Surrogate-model predictions

ML-HSE06 run on β-Si3N4, Al substituting for Si in the first coordination shell of the Ga-on-Si substitution (remark: shallow levels aren't counted) finished: location of ε(-1/-2) above the valence band edge = 1.53 eV